Estimates from a network trained on simulations

According to ML-r2SCAN and r2SCAN+rVV10, tetragonal SrP2 [I4/mcm, #140] has an ionic permittivity of 6.6.
According to ML-r2SCAN meta-GGA, Ti16Co13RuAu5 [Pnnm] has a density of 8.79 g/cm³.